Estimates for ideal, clean interfaces

{"formula": "NbSe2(0001) deposited on LaYO3(001)", "xc": "ML-estimated r2SCAN+rVV10", "remark": "this method failed a lab check: work of separation", "work of separation (WoS) [J m⁻²]": 0.7}
{"formula": "PtIn2(111) deposited on Cd(10-11)", "xc": "ML-estimated r2SCAN+rVV10", "work of separation (WoS) [J m⁻²]": 1.4}
{"formula": "Pm-3m AuZn(110) on Fm-3m InTe(111)", "xc": "ML-estimated r2SCAN+rVV10", "work of separation (WoS) [J m⁻²]": 1.2}
{"formula": "R32 Ni3S2(21-31) on I4/mmm Gd2BiO2(103)", "xc": "ML-estimated r2SCAN+rVV10", "work of separation (WoS) [J m⁻²]": 1.4}
{"formula": "SrTiO3(100) deposited on BaZrN2(001)", "xc": "ML-estimated r2SCAN+rVV10", "work of separation (WoS) [J m⁻²]": 1.4}
{"formula": "ZrGe(001) deposited on MgH2(100)", "xc": "ML-estimated r2SCAN+rVV10", "remark": "this method failed a lab check: work of separation", "work of separation (WoS) [J m⁻²]": 1.2}
{"formula": "Cmcm DyCl3(001) on Pmn21 AgCu2PS4(010)", "xc": "ML-estimated r2SCAN+rVV10", "work of separation (WoS) [J m⁻²]": 0.2}
{"formula": "Cr2O3(01-12) deposited on LaRhO3(110)", "xc": "ML-estimated r2SCAN+rVV10", "work of separation (WoS) [J m⁻²]": 2.1}
{"formula": "HfW2(111) deposited on Pt6Si5(001)", "xc": "ML-estimated r2SCAN+rVV10", "work of separation (WoS) [J m⁻²]": 5.2}
{"formula": "B-terminated MgB2(10−14) (aluminium diboride type)/CuAu(101) interface", "xc": "ML-estimated r2SCAN+rVV10", "remark": "this method has passed no lab check, and failed one on pairs that react", "interfacial cleavage energy [J m⁻²]": 2.1}
{"formula": "Sb(0001) deposited on CoAl2O4(111)", "xc": "ML-estimated r2SCAN+rVV10", "remark": "this method failed a lab check: work of separation", "work of separation (WoS) [J m⁻²]": 0.7}
{"formula": "MnIr(110) deposited on LuS(100)", "xc": "ML-estimated r2SCAN+rVV10", "work of separation (WoS) [J m⁻²]": 2.9}
{"formula": "Pt(111) deposited on TaNi2(112)", "xc": "ML-estimated r2SCAN+rVV10", "work of separation (WoS) [J m⁻²]": 5.5}
{"formula": "LiPb(11-20) deposited on LaRh2(110)", "xc": "ML-estimated r2SCAN+rVV10", "work of separation (WoS) [J m⁻²]": 2}
{"formula": "ZrSi2(021) deposited on fcc Co(100)", "xc": "ML-estimated r2SCAN+rVV10", "work of separation (WoS) [J m⁻²]": 3.9}
{"formula": "MnPd(101) deposited on Ag2ZnSnS4(001)", "xc": "ML-estimated r2SCAN+rVV10", "remark": "this method failed a lab check: work of separation", "work of separation (WoS) [J m⁻²]": 1.6}
{"formula": "Fm-3m Cu(100) on Fm-3m NaBr(110)", "xc": "ML-estimated r2SCAN+rVV10", "remark": "this method failed a lab check: work of separation", "work of separation (WoS) [J m⁻²]": 0.5}
{"formula": "PdGe(011) deposited on Nb(110)", "xc": "ML-estimated r2SCAN+rVV10", "work of separation (WoS) [J m⁻²]": 3.3}
{"formula": "HoHg(111) deposited on YPt2(111)", "xc": "ML-estimated r2SCAN+rVV10", "work of separation (WoS) [J m⁻²]": 3.8}
{"formula": "TlAgTe(100) deposited on InF3(10-14)", "xc": "ML-estimated r2SCAN+rVV10", "work of separation (WoS) [J m⁻²]": 0.7}
{"formula": "ScAlN2(110) [wurtzite (10-10)] deposited on GaPO4(10-12)", "xc": "ML-estimated r2SCAN+rVV10", "work of separation (WoS) [J m⁻²]": 2.1}
{"formula": "ZnSe(100) deposited on KZnF3(110)", "xc": "ML-estimated r2SCAN+rVV10", "work of separation (WoS) [J m⁻²]": 0.5}
{"formula": "Ta3Al2C(100) deposited on Cs2SnCl6(100)", "xc": "ML-estimated r2SCAN+rVV10", "remark": "this method failed a lab check: work of separation", "work of separation (WoS) [J m⁻²]": 0.7}
{"formula": "C2/m As2Te3(001) on P-1 In4Sn3O12(100)", "xc": "ML-estimated r2SCAN+rVV10", "work of separation (WoS) [J m⁻²]": 0.7}
{"formula": "NbB2(11-20) deposited on VB2(10-11)", "xc": "ML-estimated r2SCAN+rVV10", "work of separation (WoS) [J m⁻²]": 3.6}
{"formula": "C2/m Pt3Si(11-1) on Fm-3m Ir(111)", "xc": "ML-estimated r2SCAN+rVV10", "work of separation (WoS) [J m⁻²]": 4.1}
{"formula": "monoclinic MoO2(10-1) deposited on Sr3V2O8(0001)", "xc": "ML-estimated r2SCAN+rVV10", "remark": "this method failed a lab check: work of separation", "work of separation (WoS) [J m⁻²]": 0.7}
{"formula": "Y4C5(010) deposited on Rh(100)", "xc": "ML-estimated r2SCAN+rVV10", "work of separation (WoS) [J m⁻²]": 4.1}
{"formula": "TiSi(210) deposited on GeAsSe(001)", "xc": "ML-estimated r2SCAN+rVV10", "remark": "this method failed a lab check: work of separation", "work of separation (WoS) [J m⁻²]": 0.9}
{"formula": "ZrRu(100) deposited on RuSi(100)", "xc": "ML-estimated r2SCAN+rVV10", "remark": "this method failed a lab check: work of separation", "work of separation (WoS) [J m⁻²]": 4.8}
{"formula": "Ta(110) deposited on SnO(001)", "xc": "ML-estimated r2SCAN+rVV10", "remark": "this method failed a lab check: work of separation", "work of separation (WoS) [J m⁻²]": 1.5}
{"formula": "Ti5Si3(10-10) deposited on Na(100)", "xc": "ML-estimated r2SCAN+rVV10", "work of separation (WoS) [J m⁻²]": 1.2}